Surrogate-model predictions

With surrogate HSE06, we obtain for the complex formed by a cadmium-for-hafnium substitution and a fluorine-for-oxygen substitution in monoclinic HfO2 a binding energy (positive if they attract) (Fermi level at the host's own trapped hole's level) of 0.16 eV.
Calculations on P on O's site next to interstitial Ni in θ-Al2O3 (C2/m) with surrogate HSE06 yield a binding energy (positive if they attract) (between neutral defects) of 2.03 eV.
Calculations on the complex formed by an oxygen-for-silicon substitution and a sulfur-for-silicon substitution in 4H-CSi (P63mc) with ML-estimated HSE06 yield a binding energy (positive if they attract) (O_Si(0) + S_Si(+2) → O_Si–S_Si(+2)) of 1.2 eV.
Calculations on Li on Ga's site next to Na on Ga's site in wurtzite GaN (P63mc) with ML-predicted HSE06 yield a binding energy (positive if they attract) (between neutral defects) of 1.82 eV.